Wherever a method is named below, the value is a machine-learned estimate of what it would give, not a calculation or measurement. Some random noise has been added.

For Cr(110)/ThO$_2$(110) with 1.4e15 O atoms per square centimetre between film and substrate (remark: this method failed a lab check: a work of adhesion's change between two substrates), the impurity-modified work of separation at the ML-r2SCAN+rVV10 level of theory is 1.0 J m-2.
Note that the ML-r2SCAN+rVV10 relaxed work of separation (impurity left on the energetically preferred surface) for a film of Pd(001) on InTaO$_4$(-111) with H at 0.67 monolayer coverage at the interface (remark: this method failed a lab check: a work of adhesion's change between two substrates) is 1.00 J m-2.
The entry for the Cu(001)/W$_2$C(111) junction incorporating H at an areal density of 12.2 nm^-2 (remark: not checked against measurements) records the ML-r²SCAN relaxed separation energy per unit area as about 1.7 J m-2.
Q: What is the ML-r²SCAN work of separation (relaxed separated slabs minus the joined interface, per unit area, with the impurity on its preferred side) for the Ru(0001)/Sr-terminated SrSnO$_3$(010) stack with 2.0e14 Mn atoms per square centimetre between the layers (remark: not checked against measurements)? A: 1.23 J m-2.
The ML-r2SCAN+rVV10 relaxed work of separation (cost per unit area of detaching the film, with the impurity on the more favourable face) for the Mo(110)/Ta$_3$N$_5$(110) stack with a sheet density of 1.8e14 F atoms per cm² between the layers (remark: this method failed its lab check) is 2.46 J m-2.
Applied to Sn(100) on CoSi$_2$(111) with O at a dose of 4.1e14 cm^-2 where the two meet (remark: not checked against measurements), ML-r²SCAN gives the relaxed separation work as about 1.1 J m-2.
The entry for Sc(0001) on TiSi-terminated Ti$_5$Si$_3$(0001) with O at 10.5 atoms per nm² trapped beneath the film (remark: not checked against measurements) records the ML-r²SCAN relaxed work of separation (impurity left on the energetically preferred surface) as 1.6 J m-2.
In the ML-r²SCAN description of TiC(110) covered first with 6.6 atoms/nm² of B and then with Co(0001) (remark: not checked against measurements), the relaxed separation work (lower of the values for leaving the impurity on the film or on the substrate) is 4.9 J m-2.
Note on the K(110)/GaN(10-10) boundary decorated with 3.9 atoms/nm² of C (remark: not checked against measurements): relaxed work of separation with ML-r²SCAN is 1.1 J m-2.
The ML-r2SCAN+rVV10 prediction for the relaxed separation energy per unit area of a layer of Cu(111) on a substrate of LiNbO$_3$(11-20) with 8.6 atoms of B per square nanometre sandwiched between them (remark: this method failed a lab check: a work of adhesion's change between two substrates) is about 1.5 J m-2.
ML-r2SCAN+rVV10 | Al(111) bonded to TiSi-terminated Ti$_5$Si$_3$(0001) with 4.2 atoms/nm² of C in between (remark: this method has passed no lab check, and failed one on pairs that react) | relaxed work of adhesion | 2.7 J m-2
Here the relaxed work of separation (cost per unit area of detaching the film, with the impurity on the more favourable face) for an overlayer of Ag(111) on Ti-terminated Ti$_2$AlC(0001) with S at a dose of 9.3e14 cm^-2 at the buried interface (remark: this method has passed no lab check, and failed one on pairs that react) is given by ML-r2SCAN+rVV10 as about 1.15 J m-2.
